Estimated by a model fitted to DFT

Crystal & Theory & Remark & Interfacial work of separation [J/m^2] \\
\hline
tetragonal AlInP2(100) [zincblende (110)]/sulvanite-type Cu3TaTe4(100) & ML-r2SCAN+rVV10 & - & 0.55 \\
C15 YRh2(110)/rhombohedral LaAlO3(11-20) & ML-r2SCAN+rVV10 & this method failed a lab check: work of separation & 1.88 \\
tetragonal NbP(001)/fcc Ni(110) & ML-r2SCAN+rVV10 & - & 4.45 \\
hexagonal Pt2Si3(10-10)/tetragonal SnF4(001) & ML-r2SCAN+rVV10 & this method failed a lab check: work of separation & 1.18 \\
Ca(111) in contact with WSi-ended W5Si3(110) & ML-r2SCAN+rVV10 & this method has passed no lab check, and failed one on pairs that react & 2.49 \\
orthorhombic Cu2GeTe3(010)/hexagonal Re(0001) & ML-r2SCAN+rVV10 & - & 2.21 \\
rhombohedral LiRhO2(0001)/rhombohedral NaScO2(0001) & ML-r2SCAN+rVV10 & - & 2.45 \\
δ-Ni2Si(100)/β-ZrMo2O8(20-1) & ML-r2SCAN+rVV10 & this method failed a lab check: work of separation & 1.64 \\
tetragonal W2B(211)/tetragonal GeO2(110) & ML-r2SCAN+rVV10 & this method failed a lab check: work of separation & 1.88 \\
Pm-3m ZrRh3(100) on R-3m Bi(0001) & ML-r2SCAN+rVV10 & - & 2.42 \\
monoclinic NbSe3(001)/cubic LaSn3(100) & ML-r2SCAN+rVV10 & - & 1.45 \\
P63/mmc MoS2(0001) on I-42d ZnGeAs2(101) & ML-r2SCAN+rVV10 & - & 0.23 \\
Co(0001) in contact with N-ended ε-TaN-structured TaN(11−21) & ML-r2SCAN+rVV10 & this method has passed no lab check, and failed one on pairs that react & 3.37 \\
cubic HfN(100)/fluorite-type PrH2(110) & ML-r2SCAN+rVV10 & - & 1.36 \\
tetragonal CoGa3(001)/hexagonal Hf(10-11) & ML-r2SCAN+rVV10 & - & 3.78 \\
α-Pt2Si(100)/hexagonal NbAu2(10-10) & ML-r2SCAN+rVV10 & - & 4 \\